Estimates, from a fitted model

Columns: ML-estimated Debye characteristic temperature [K]; ML-estimated formation enthalpy [eV atom⁻¹]; ML-estimated modulus of elasticity [GPa]; ML-estimated volume per atom [Å³]
CrFe4Ag 380, 0.14, 165, 13.15
Dy0.4Gd0.6 170, -0.08, 56, 32.3
K0.14Ba0.86Fe2As2 280, -0.60, 91, 20.7
Dy0.9Er0.1Cu0.97Sb2 210, -0.70, 75, 22.4
Zn5CrO0.04N4.96 480, -0.30, 180, 11.39
BaC13 670, -0.05, 257, 9.98
LiCdAs 300, -0.55, 81, 20.2
Li0.88Nb3O1.1N2.9 (P63/mcm, No. 193) 470, -1.54, 303, 10.72
CsPr2Na3Te5 160, -1.40, 32.7, 36.1
RbOs2S6 210, -0.58, 67, 21.2
SmTePO 230, -2.02, 74, 21.5
Cr15Ir2Te15 200, -0.35, 56, 22.3
Zr0.9O0.1As1.4S0.5 370, -1.19, 154, 18.79
HoGePd (P63mc, No. 186) 280, -1.03, 139, 18.93
BeAs2 420, -0.25, 121, 19.03
GaPRuO 400, -1.24, 177, 13.97
S4P3 220, -0.25, 22.9, 23.7
K5PdPb8 130, -0.27, 23.2, 35.3
Y0.11Zr0.89Fe2 420, -0.24, 175, 15.01
CePNi2C 370, -0.71, 180, 13.82
NiPdVGe 230, -0.37, 108, 13.30
LaSnTe3 180, -1.03, 51, 32.1
HfTaTi (Im-3m, No. 229) 170, -0.03, 84, 19.41
Ca2Mn3N2O2 440, -1.60, 179, 12.44
CaSb2Zr 260, -1.00, 87, 27.4
YbPt3Ge 200, -0.87, 149, 17.06
Ni3B2 (P4/mbm, No. 127) 530, -0.29, 255, 8.53
NdV6Mo15 360, 0.00, 188, 15.88
AgSe 150, -0.10, 29.9, 22.7
NdCuB4 (Pbam, No. 55) 650, -0.48, 299, 10.74
Ca2Rh7 310, -0.25, 178, 16.65
Sc14NiTe3 310, -0.63, 91, 23.1